* La0.8Tm0.2O1.5/GaN stack: ML-r²SCAN with hybrid band edges (remark: a learned potential made the glass; this method failed a lab check; 4f levels left out) electron barrier height 1.7 eV
* Nb0.7Ga0.3O2.2/GaN stack: ML-r²SCAN with hybrid band edges (remark: a learned potential made the glass; this method failed a lab check) electron barrier height 1.0 eV